compound	symmetry	case	method	isochoric heat capacity per unit volume [MJ/(m³ K)]
RaBi$_3$Fe$_3$CO$_{12}$	R3, rhombohedral	at 300 K	ML-r2SCAN+U	2.44
BaRaGa4O8	P-3m1	at 300 K	ML-r2SCAN meta-GGA	2.09
KMgZrAsO$_6$	P4$_2$/mnm, tetragonal	at 300 K	ML-r2SCAN meta-GGA	2.70
RhCrMoO$_6$	P4$_2$nm, tetragonal	at 300 K	ML-r2SCAN+U	2.84
VBO4	Pnma	at 300 K	ML-r2SCAN meta-GGA	2.17
Ba$_3$Sr$_2$Al$_4$B$_6$S$_{20}$	P2$_1$/c, monoclinic	at 300 K	ML-r2SCAN meta-GGA	1.54
K$_2$LiFeO$_3$	P$\bar{1}$, triclinic	at 300 K	ML-r2SCAN meta-GGA	2.36
CdScON	Pmc21	at 300 K	ML-r2SCAN meta-GGA	2.20
Na$_9$NS$_3$	Cmmm, orthorhombic	at 300 K	ML-r2SCAN meta-GGA	1.83
Tl$_2$Ge$_2$Mo$_3$O$_{12}$	Fdd2, orthorhombic	at 300 K	ML-r2SCAN+U	2.12
Co3FeNb2O9	Pc	at 300 K	ML-r2SCAN+rVV10	2.93
Sc$_3$CrS$_6$	Pnnm, orthorhombic	at 300 K	ML-r2SCAN meta-GGA	1.98
NaYP2PdF12	P2_1/c, no. 14	absolute temperature 300 K	ML-r2SCAN meta-GGA	2.35
molybdenum triselenide	C2/m, monoclinic	at 300 K	ML-r2SCAN meta-GGA	1.68
AuBrO$_4$	C2/c, monoclinic	at 300 K	ML-r2SCAN meta-GGA	1.90
MnFeVO$_5$	Pnma, orthorhombic	at 300 K	ML-r2SCAN+U	2.51
Bi$_2$MgPdO$_6$	P2$_1$/c, monoclinic	at 300 K	ML-r2SCAN meta-GGA	2.68
Zn$_6$InFe$_3$F$_{21}$	C2, monoclinic	at 300 K	ML-r2SCAN meta-GGA	2.89
YNbO4	P21/c	at 300 K	ML-r2SCAN meta-GGA	2.55
CuCa$_2$F$_6$	P2$_1$/c, monoclinic	at 300 K	ML-r2SCAN meta-GGA	2.67
ZrSc$_2$Ge$_3$Te$_{12}$	P2$_1$, monoclinic	at 300 K	ML-r2SCAN meta-GGA	1.29
RuMo$_3$Se$_8$	I$\bar{4}$m2, tetragonal	at 300 K	ML-r2SCAN+rVV10	1.82
CaMnHfSe$_4$	Imma, orthorhombic	at 300 K	ML-r2SCAN meta-GGA	1.53
Rb$_3$Bi(PO$_4$)$_2$	P$\bar{3}$m1, trigonal	at 300 K	ML-r2SCAN meta-GGA	1.88